Estimates, from a fitted model

material=Bi2P4Pb, property=ML-estimated compression modulus, value=33 GPa

As discussed, the ML-estimated compression modulus of IrPH12N3 is 22 gigapascals.